# Values estimated by a neural network for real and hypothetical materials

With ML-r2SCAN, we obtain for amorphous Ge26As14Ga26Se34 (remark: a learned potential made the glass) a static dielectric constant of 16.6.
With ML-r2SCAN, we obtain for Li2BaW2O8 in P21/c a m_h of 16.3 m_0.
With an ML model of a learned potential, we obtain for amorphous Se12Si22S48Te18 a density (d) of 2.77 g/cm3.
With ML-r2SCAN, we obtain for La3Tl3InB3Se15 (100) in Pm an E_vac − E_VBM of 5.25 eV.